Predictions of a model fitted to DFT for materials that may not exist (not calculations)

[ML-r2SCAN meta-GGA] O4SbSc (space group I4_1/a): electron effective mass along [001] = 0.57 m_e
[ML-r2SCAN meta-GGA] MgHfV2O8 (space group I-4m2): RI = 2.10
[ML-r²SCAN shifted to the HSE06 gap] Li14Fe7CoN11 (space group P63mc): threshold energy for direct absorption of 10 per micrometer = 2.04 eV
[ML-r2SCAN meta-GGA] Mg5Pt2Al (space group P21/m): ρλ = 16.5 ×10⁻¹⁶ Ω m²